Surrogate-model predictions

Compound; Functional; Remark; Work of separation [J/m²]
tetragonal MnPd(110)/hexagonal CaAgAs(10-10); ML-predicted r2SCAN+rVV10; this method failed a lab check: work of separation; 2.2
fcc Pd(100)/tetragonal WSi2(001); ML-predicted r2SCAN+rVV10; -; 4.8
rosiaite-type PbSb2O6(11-20)/orthorhombic KCuO2(110); ML-predicted r2SCAN+rVV10; -; 0.4
Fm-3m Au(110) on Fm-3m Li2S(111); ML-predicted r2SCAN+rVV10; this method failed a lab check: work of separation; 0.8